Surrogate-model predictions

Be(0001) on Ti-ended Ti2SnC(0001) (211 MAX structure); surrogate r²SCAN+rVV10 (remark: this method has passed no lab check, and failed one on pairs that react); work of separation: 4.22 J/m^2
Pn-3m Ag2O(100) on Fm-3m HgF2(111); surrogate r²SCAN+rVV10; work of separation: 1.09 J/m^2
Ni₃P(100)/Bi₂OS₂(001); surrogate r²SCAN+rVV10 (remark: this method failed a lab check: work of separation); work of separation: 1.41 J/m^2
I4/mmm Pt2Si(101) on P63/mmc Tc(0001); surrogate r²SCAN+rVV10; work of separation: 3.53 J/m^2
KErS₂(0001)/Li₂S(111); surrogate r²SCAN+rVV10; work of separation: 0.41 J/m^2
TaGe₂(101̄0)/NaBr(110); surrogate r²SCAN+rVV10 (remark: this method failed a lab check: work of separation); work of separation: 0.63 J/m^2
PtSb(101̄0)/Zn(0001); surrogate r²SCAN+rVV10; work of separation: 1.19 J/m^2
Ni₃Si(100)/Ag₂ZnSnS₄(001); surrogate r²SCAN+rVV10 (remark: this method failed a lab check: work of separation); work of separation: 2.89 J/m^2